Estimated by a model fitted to DFT

silicon carbide (110) [F-43m] on rhodium(III) oxide (001) [Pbcn] | ML-predicted r2SCAN+rVV10 | W_sep 3.86 J m-2
potassium telluride (110) [Fm-3m] on lithium antimonide (110) [Fm-3m] | ML-predicted r2SCAN+rVV10 | W_sep 0.45 J m-2
antimony(0001) [R-3m] on Pt2B(10-10) [P63/mmc] | ML-predicted r2SCAN+rVV10 | W_sep 1.24 J m-2
Cmc21 Rb2Se3(110) on I4/mcm CsN3(100) | ML-predicted r2SCAN+rVV10 | W_sep 0.38 J m-2